Estimates, from a fitted model

Table. ML-estimated bandgap [eV].
Dy₃B(SO)₃: 2.6
Br0.2I0.8: 1.3
CsZr2V3O12 (R-3c): 3.0
Nd₂TiZnS₆: 1.1
Rb2LiBiBr6: 2.6
ZnHgGeO₄: 3.2
K₄Pt₃Se₁₄: 1.4
CsRb(WSe4)2: 1.6